Properties predicted by machine learning

Formula; Space group; Theory; Reflectance (650 nm) [%]
Ti₂Ni₄Cu₃ intermetallic; #164; ML-r²SCAN; 57.2
V₄W₅Mo₄ intermetallic; #12; ML-r²SCAN; 59.6
Na₆La₃Hf₃PdSeO₁₁; #6; ML-r²SCAN; 14.8
PdY₅Se₆ (palladium yttrium selenide); #12; ML-r²SCAN; 30.6